Surrogate-model predictions for known or invented materials

ML-r2SCAN run on LaSiP3(100) (No. 33) finished: γ_surf = 0.72 J/m^2
ML-r2SCAN with HSE06 band edges run on LaSi/Ge(111) (remark: this method failed a lab check) finished: Ec − EF at the interface = 0.47 eV
ML-HSE06 run on CeAcO2(O2) (No. 12) finished: predicted band gap Eg = 3.14 eV
ML-r2SCAN run on Ba-Mg compound BaMg2 (No. 63) finished: intraband plasma frequency = 2.91 eV
ML-RPBE run on barium palladium germanide BaPdGe (No. 109), (105) slab finished: H adsorption energy (RPBE) = -0.29 eV
ML-r2SCAN+rVV10 run on potassium rubidium neptunium fluoride K2Rb2NpF10 (No. 82), T/K = 300 finished: isotopically pure lattice thermal conductivity = 0.83 W/m·K
ML-r2SCAN+rVV10 run on LaSi2AsS4O19 (C2/c) finished: effective mass (holes) = 11.0 m0
ML-r2SCAN+rVV10 with HSE06 band edges run on F-43m LiZnN(110) on Pnma Ba3GeO(010) finished: band offset VBM(LiZnN) − VBM(Ba3GeO) = -1.21 eV
ML-HSE06 run on potassium lead lanthanum chloride KPbLaCl6 (No. 102) finished: predicted band gap Eg = 5.43 eV
ML-HSE06 + spin-orbit coupling run on Si0.9375Ge0.03125Sn0.03125/Ge0.34375Si0.65625 interface, (110) orientation, at the in-plane lattice constant of Ge (remark: this method failed a lab check) finished: band offset VBM(Si0.9375Ge0.03125Sn0.03125) − VBM(Si0.65625Ge0.34375) = -0.11 eV
ML-r2SCAN+rVV10 run on CsRbLiI3 (P3), (0001) surface finished: ionization potential = 5.55 eV
ML-r2SCAN+rVV10 run on ZnSe(100) on top of Ba3In2O6(001) (remark: this method failed a lab check) finished: W_sep = 0.94 J/m^2
ML-r2SCAN run on largely disordered Ti3La on top of a-HfO2, with 2 O/nm² at the interface (remark: a learned potential made the glass; this method failed a lab check) finished: effective work function of the metal on the dielectric = 3.38 eV
ML-r2SCAN run on Ca10In4Ag2BiIr3 (P6/mmm), (10-12) surface finished: electron work function = 2.92 eV
ML-r2SCAN run on Y2SiO4(CO3) (No. 2) finished: ΔEf = -3.11 eV/atom
ML-r2SCAN run on tungsten molybdenum nitride WMo2N6 (No. 2) finished: ρ(300 K) = 62 μΩ·cm